| Crystal | Symmetry | Theory | Result |
|---|---|---|---|
| LuIrGe | Pnma | ML-r²SCAN | ħω_p 2.5 eV |
| Nd2SmAl2B4Sb6 | I4/mmm | ML-r²SCAN | ħω_p 3.7 eV |
| CaCuAl<sub>3</sub> | Pnma, #62 | ML-r²SCAN | ħω_p 4.2 eV |
| Mn<sub>9</sub>Ir<sub>2</sub>Pt | C222, #21 | ML-r²SCAN | ħω_p 2.8 eV |
| Y3CrPd12 | P4/mmm | ML-r²SCAN | ħω_p 3.3 eV |
| Hf<sub>4</sub>FeRu<sub>3</sub> | P1, #1 | ML-r²SCAN | ħω_p 3.1 eV |
| Y<sub>2</sub>CdGe<sub>2</sub> | P4/mbm, #127 | ML-r²SCAN | r2SCAN plasma frequency 2.9 eV |
| La<sub>3</sub>Sn<sub>3</sub>Al | C2/m, #12 | ML-r²SCAN | ħω_p 1.9 eV |
| Y<sub>4</sub>Co<sub>3</sub>Bi<sub>8</sub> | P-4m2, #115 | ML-r²SCAN+rVV10 | ħω_p 3.7 eV |
| V2RuSi2 | Cmmm | ML-r²SCAN | ħω_p 3.2 eV |
| Sr<sub>2</sub>GeC<sub>2</sub> | P4<sub>2</sub>/mbc, #135 | ML-r²SCAN | ħω_p 2.4 eV |
| Sc2MnZnIn2AgPt | Immm | ML-r²SCAN | ħω_p 3.1 eV |
| Ti<sub>2</sub>TaO<sub>2</sub>N | C2/m, #12 | ML-r²SCAN+U | ħω_p 2.6 eV |
| Th3As4 | Pnma | ML-r²SCAN+rVV10 | ħω_p 0.7 eV |
| Ba<sub>2</sub>Zn<sub>3</sub>Si | P1, #1 | ML-r²SCAN | ħω_p 2.1 eV |
| ordered Hf<sub>0.5</sub>Ti<sub>0.5</sub>In<sub>2</sub> | P-6, #174 | ML-r²SCAN | ħω_p 3.1 eV |
| Zr<sub>2</sub>TiZnGe | P4/mmm, #123 | ML-r²SCAN | ħω_p 2.4 eV |
| Fe<sub>6</sub>Cu<sub>2</sub>Ni<sub>12</sub>Pd<sub>6</sub>Rh<sub>13</sub> | P2, #3 | ML-r²SCAN | ħω_p 4.0 eV |
| Ca<sub>3</sub>Sc<sub>12</sub>Pd<sub>10</sub>Rh<sub>5</sub> | Cmmm, #65 | ML-r²SCAN | ħω_p 3.4 eV |
| MnPd<sub>2</sub>Au<sub>3</sub> | Fddd, #70 | ML-r²SCAN | ħω_p 5.1 eV |
| HfNb<sub>5</sub>InW<sub>5</sub>S<sub>3</sub> | R3m, #160 | ML-r²SCAN | ħω_p 2.6 eV |
| Cu<sub>9</sub>GaAl<sub>2</sub> | P-6m2, #187 | ML-r²SCAN | ħω_p 7.8 eV |
| Co<sub>8</sub>Pd<sub>8</sub>Pt<sub>7</sub>Rh | P3m1, #156 | ML-r²SCAN | ħω_p 5.3 eV |
| Sc<sub>4</sub>AuGaC<sub>2</sub> | P-6m2, #187 | ML-r²SCAN | ħω_p 3.3 eV |